Surrogate-model predictions

Compound  Method  Remark  Work of separation W_sep [J/m2]
hexagonal AlN (11-20) with a cubic Rh (111) overlayer  surrogate r2SCAN+rVV10  this method failed a lab check: work of separation  2.54
tetragonal TiAl3 (101) with an orthorhombic Pt3Ge2 (001) overlayer  surrogate r2SCAN+rVV10  -  2.88
C2/m NbTe2(20-1) on C2/c Ta6S(001)  surrogate r2SCAN+rVV10  -  2.18
orthorhombic PdSi (011) with a tetragonal Pd4Se (100) overlayer  surrogate r2SCAN+rVV10  -  3.75